Approximate values: calculated results with some random noise added.

The valence band offset (barrier for holes) for the Ta0.9Nb0.1O2.14N0.24–1L tungsten diselenide interface (remark: a learned potential made the glass; this method failed its lab check), according to approximate r²SCAN with hybrid band edges, is about 2.95 eV.
The approximate hybrid DFT (HSE06) value of the pair binding energy ((Be(Ga)-Mg(Ga))⁺ from Be(Ga)⁰ + Mg(Ga)⁰ + h⁺, positive means attraction) for a pair made of a magnesium-on-gallium substitution and a beryllium-on-gallium substitution in wurtzite gallium nitride (remark: the host may rearrange around Be_Ga–Mg_Ga(+1)) is about 1.1 eV.
The approximate DFT (r2SCAN) data give the total energy with the impurity replacing Ge in the interior of Ge minus that with it at the main interface site for GaAs on Ge(001) with Te incorporated on Ge sites at the interface (1.55×10¹⁴ cm⁻²) as 0.1 eV.
Within the approximate DFT (r2SCAN) approximation, the upper bound on the 3D migration barrier for W migration by the vacancy mechanism in HfO2 (P21/c, monoclinic, on Hf's site, paired with a vacancy of Hf, charge -2) (remark: The r2SCAN search in the smaller supercell gave a path whose top lies 0.2 eV above this path's highest saddle in that same cell) takes the value 4.65 eV.
For the C-doped a-Ni0.50Si0.50/Si contact (sample 3, dopant on Si site 3 in the film, coordination 3 Ni + 2 Si), the change in n-type Schottky barrier height at the approximate r²SCAN (VASP, relaxed) level of theory is -0.1 eV.
With approximate PBE0, the pair binding energy ((Sr(Hf)-Sr(Hf))⁰ from Sr(Hf)⁰ + Sr(Hf)⁰, positive means attraction) for Sr on Hf's site next to Sr on Hf's site in HfZrO4 (Pc, an ordered alloy) (remark: the host may rearrange around Sr_Hf–Sr_Hf(0)) is 0.69 eV.
